Estimates for ideal, clean interfaces

Formula, Theory, Remark, W_sep [J/m2]
ZnGa2O4(100) with a HoTe(100) overlayer, estimated r²SCAN+rVV10, this method failed a lab check: work of separation, 2.32
hexagonal BN(0001) with an AlTaO4(001) overlayer, estimated r²SCAN+rVV10, -, 0.37